Within ML-HSE06, on the structure from r2SCANh, Nd$_{3}$TaO$_{7}$ (Cmcm, orthorhombic) is found to have an electronic permittivity in HSE06 of 4.2.
Within ML-hybrid DFT (HSE06), CaY$_{2}$MgGa$_{2}$O$_{8}$ (I$\bar{4}$2d, tetragonal) is found to have an estimated band gap of 5.0 eV.
Within ML-r2SCAN+rVV10, amorphous Si67Y26Al7 oxynitride with 18% N (remark: a learned potential made the glass) is found to have a density of 3.3 g/cm³.
Within ML-hybrid DFT (HSE06), interstitial F in Si5C2F12 (P-43m) (remark: further charges may be stable) is found to have a transition level above valence band (0/-1) of 2.8 eV.
Within ML-r2SCAN+U, MgGa2O4 (P4122) (at 300 K) is found to have an isotopically pure lattice thermal conductivity of 29 W/(m K).
the a-Al$_{2}$O$_{3}$–largely disordered Zn$_{3}$Ca interface was studied in ML-DFT (r2SCAN) (remark: a learned potential made the glass; this method failed a lab check), where its effective work function equals 3.4 eV.
Within ML-r2SCAN+rVV10, HgNi$_{2}$As$_{2}$ (R$\bar{3}$m, rhombohedral) is found to have a formation energy of -0.1 eV/atom.
The (111) face of LaIn$_{7}$Al$_{24}$P$_{32}$ (P$\bar{4}$3m, cubic) was studied in ML-DFT (r2SCAN), where its surface energy equals 1.1 J/m2.
the AuSn(10$\bar{1}$1)/Cu$_{2}$CdSiSe$_{4}$(010) contact was studied in ML-r2SCAN+rVV10 with HSE06 band edges (remark: this method failed a lab check), where its electron barrier equals 0.5 eV.
Within ML-r2SCAN+rVV10, PbGeS$_{3}$ (Pnma, orthorhombic) is found to have an estimated band gap of 1.5 eV.
Within ML-hybrid DFT (HSE06), the (100) face of Ag$_{3}$Na$_{3}$SiSe$_{8}$ (P$\bar{4}$, tetragonal) (from the bulk band edges) is found to have an ionization energy of 5.7 eV.
Pb3Nb on amorphous ZrO2 was studied in ML-DFT (r2SCAN) (remark: a learned potential made the glass; this method failed a lab check), where its effective work function equals 4.2 eV.
Within ML-DFT (r2SCAN), Co$_{0.57}$B$_{0.17}$P$_{0.26}$ glass (remark: a learned potential made the glass) is found to have a density of 7.1 g/cm³.
K$_{2}$MnSiO$_{4}$ (Pc, monoclinic) was studied in ML-r2SCAN+U and HSE06, where its static dielectric constant equals 7.
the Li(110)/TlF(001) contact, lattice match 3 was studied in ML-r2SCAN+rVV10 with HSE06 band edges (remark: this method failed a lab check), where its electron barrier equals 0.3 eV.
Within ML-r2SCAN+rVV10, Mo(110) on LaInO3(001) (orthorhombic perovskite structure) (remark: this method failed a lab check) is found to have a work of separation of 2.8 J/m².
a MoSi$_{2}$(110) contact to WSe$_{2}$ monolayer was studied in ML-r2SCAN+rVV10, where its unrelaxed work of separation equals 0.6 J/m².
Zinc diffusing interstitially in Sr$_{5}$La$_{2}$ZnPdF$_{20}$ (R3m, rhombohedral) (ion charge: 2, path: the easiest) was studied in ML-r2SCAN on a learned potential's paths, where its migration barrier equals 0.7 eV.
Ba$_{3}$Li$_{3}$GeSb$_{3}$S$_{10}$ (P2$_{1}$/c, monoclinic) was studied in ML-DFT (r2SCAN), where its hole mass equals 2.4 m_e.
A pair of Al_Pd and Pd_Al antisite defects in Zr$_{6}$Pd$_{7}$Al$_{16}$ (Fm$\bar{3}$m, cubic) (charge: 0) was studied in ML-DFT (r2SCAN), where its energy to exchange two nearby atoms equals 1.2 eV.
Within ML-r2SCAN+rVV10 with HSE06 band edges, Gd$_{3}$NbO$_{7}$(100) on top of Cu$_{3}$VS$_{4}$(110) (remark: 4f levels left out) is found to have a valence offset (film less substrate) of -1.9 eV.
Within ML-r2SCAN+rVV10 with HSE06 band edges, the Pt$_{2}$Si(101)/Au$_{2}$O$_{3}$(110) contact (remark: this method failed a lab check) is found to have an electron barrier of 1.4 eV.
Within ML-RPBE, the (001) face of SmMoO$_{4}$Br (C2/m, monoclinic) is found to have an adsorption energy of O by RPBE of 3.0 eV.
Within ML-r2SCAN+rVV10 with HSE06 band edges, YOF(0001) on top of Ba$_{2}$CaWO$_{6}$(110) is found to have a valence offset (film less substrate) of -0.5 eV.